Surrogate-model predictions

Task: estimate the ML-predicted HSE06 result for the 1NN complex of a single C interstitial with one As atom in place of a host N atom in beta-Si3N4 [P63/m].
Answer: binding energy (Fermi level at mid-gap) 1.09 eV

Q: What does ML-HSE06 give for a complex of Sn on the Zr site and a C interstitial in monoclinic ZrO2 [P21/c] (remark: shallow levels aren't counted)?
A: The transition level above valence band (+1/0) is 3.01 eV.

Q: What does ML-predicted HSE06 give for a nearest-neighbor pair of Te on the Ge site and Bi in place of one Ge atom in diamond-cubic Ge [Fd-3m]?
A: The binding energy (positive if they attract) (Bi_Ge(+1) + Te_Ge(+2) + 2 e⁻ → Bi_Ge–Te_Ge(+1)) is 0.33 eV.

Task: estimate the ML-predicted HSE06 result for Ta occupying one Ga site and the Cu_Ga substitutional defect side by side in zinc-blende GaAs (remark: shallow levels aren't counted).
Answer: transition level for +1/0 relative to the VBM 0.02 eV